# Predictions of a model fitted to DFT for known or invented materials (not simulated directly)

With ML-DFT (r2SCAN), we obtain for Zr<sub>2</sub>Mg<sub>5</sub>Ni<sub>12</sub> (space group R-3m, no. 166) a v<sub>F</sub>,rms of 2.27 ×10⁵ m/s.

With ML-r²SCAN+rVV10, we obtain for MgCu<sub>2</sub>Bi (space group P-4, no. 81) a magnitude of the spin polarisation P at the Fermi energy of 4.0 %.

Calculations on CsNa<sub>6</sub>U<sub>3</sub>C<sub>5</sub>N<sub>17</sub> (space group C2/c, no. 15) with ML-r²SCAN shifted to the HSE06 gap yield a direct absorption onset at α = 10 μm⁻¹ of 3.20 eV.

With ML-r²SCAN and HSE06, we obtain for CuIrF<sub>6</sub> (space group R-3, no. 148) a sub-gap reflectivity R of 0.108.